Surrogate-model predictions

ML-estimated HSE06 run on sapphire (Al2O3), sodium-germanium pair (Na(i)–Ge(Al)) (remark: shallow levels aren't counted) finished: (0/2+) defect level above the top of the valence band = 5 eV
estimated HSE06 run on Si, chromium-chlorine pair (Cr(i)–Cl(i)) (remark: shallow levels aren't counted) finished: (+/2+) defect level above the top of the valence band = 0.28 eV
ML-estimated HSE06 run on C [Fd-3m], interstitial H next to interstitial Ni (remark: shallow levels aren't counted) finished: (-/0) defect level above the top of the valence band = 4.03 eV